Estimated by a model fitted to DFT

{"formula": "monoclinic hafnium oxide", "sg": "P2₁/c", "case": "complex of a Fe substitutional on Hf and a missing Hf atom", "xc": "ML-estimated HSE", "remark": "shallow levels aren't counted", "(-2/-3) level relative to the valence band maximum [eV]": 2.25}
{"formula": "4H-silicon carbide", "case": "complex of a Cl substitutional on Si and a Nb substitutional on C", "xc": "ML-HSE", "pair binding energy (isolated defects minus complex) for Fermi energy at mid-gap [eV]": 1.37}
{"formula": "Si", "sg": "Fd-3m", "case": "Cr migration by the interstitial mechanism, diamond-cubic, charge +1", "xc": "ML-predicted r²SCAN", "migration barrier [eV]": 0.79}
{"formula": "β-Ga2O3", "sg": "C2/m", "case": "W on Ga's site next to interstitial H", "xc": "estimated HSE", "remark": "shallow levels aren't counted", "(+3/+2) level relative to the valence band maximum [eV]": 2.03}
{"formula": "monoclinic zirconia", "case": "complex of an Al substitutional on Zr and the Cu interstitial", "xc": "estimated HSE", "pair binding energy (isolated defects minus complex) for Al(Zr)× + Cuᵢ•• -> (Al(Zr)–Cuᵢ)•• [eV]": 1.25}
{"formula": "corundum (alumina)", "case": "complex of a Si substitutional on Al and the C interstitial", "xc": "ML-predicted HSE", "pair binding energy (isolated defects minus complex) for Si(Al)• + Cᵢ• -> (Si(Al)–Cᵢ)•• [eV]": -0.07}